These calculated values have been blurred a little, so none is exact.

For ruthenium(0001) in contact with hafnium oxide (110) (polar orthorhombic hafnia type), the electron barrier height expected from approximate r2SCAN+rVV10 with HSE06 band edges is about 3.02 eV.
Evaluating the electron barrier height for Fm-3m Pt(111) on Cmcm BaZnOS(010) (remark: this method failed a lab check: a barrier's change between two metals on one substrate) with approximate r2SCAN+rVV10 with HSE06 band edges gives about 1.57 eV.
This section concerns indium(001) deposited on calcium metaantimonate (10-12) (remark: this method failed a lab check: a barrier's change between two metals on one substrate), whose electron barrier height in approximate r2SCAN+rVV10 with HSE06 band edges is 0.83 eV.
System: MgIn on ZnO(10-10) (remark: this method failed its lab check); functional: approximate r2SCAN with HSE06 band edges; electron barrier height: about -0.66 eV.
Approximate r2SCAN+rVV10 with HSE06 band edges predicts the electron barrier height for gallium(010) in contact with sinoite-structured disilicon dinitride oxide (110) to be about 4.08 eV.
System: a Sc3CoC4/diamond(110) Schottky contact (remark: this method failed its lab check); functional: approximate r2SCAN with HSE06 band edges; electron barrier height: 4.39 eV.
The electron barrier height that approximate r2SCAN+rVV10 with HSE06 band edges assigns to antimony(0001) deposited on tetragonal germanium dioxide (100) (remark: this method failed a lab check: a barrier's change between two metals on one substrate) is about -0.22 eV.
The electron barrier height that approximate r2SCAN with HSE06 band edges assigns to a titanium/cadmium telluride (001) Schottky contact (remark: this method failed a lab check: a barrier's change between two contacts on one III–V crystal; this method failed a lab check: a barrier's change between two nitrides or other such compounds on Si or Ge) is about 0.4 eV.
Turning to a CaPb3/aluminum antimonide (001) Schottky contact (remark: this method failed its lab check), the approximate r2SCAN with HSE06 band edges electron barrier height amounts to 0.6 eV.
The predicted electron barrier height for Hf2Si on Si(110) (remark: this method failed its lab check), using approximate r2SCAN with HSE06 band edges, is 0.4 eV.
Modelling an YGe/α-Ga2O3(0001) Schottky contact (remark: this method failed its lab check) with approximate r2SCAN with HSE06 band edges, one finds that the electron barrier height is 0.0 eV.
If you need the electron barrier height for terbium arsenide (100) deposited on copper niobium selenide (100) (remark: this method failed a lab check: a barrier's change between two metals on one substrate; 4f levels left out), approximate r2SCAN+rVV10 with HSE06 band edges gives 0.93 eV.
Modelling zirconium nitride (100) deposited on magnesium telluride (10-10) (remark: this method failed a lab check: a barrier's change between two metals on one substrate) with approximate r2SCAN+rVV10 with HSE06 band edges, one finds that the electron barrier height is 1.68 eV.
Our approximate r2SCAN+rVV10 with HSE06 band edges estimate of the electron barrier height for Co(0001) on Al2SiO5(001) (andalusite structure) is about 3.17 eV.
Property: electron barrier height; system: monolayer PdSe2 on Os(10-10) (remark: the sheet didn't stay whole; this method failed a lab check: a barrier's change between two contacts, against spectra); approximate r2SCAN+rVV10 with HSE06 band edges value: about 1.29 eV.
If you need the electron barrier height for a scandium arsenide/AlGaSb2(001) Schottky contact (remark: this method failed a lab check: a barrier's change between two contacts on one III–V crystal; this method failed a lab check: a barrier's change between two nitrides or other such compounds on Si or Ge), approximate r2SCAN with HSE06 band edges gives 0.20 eV.
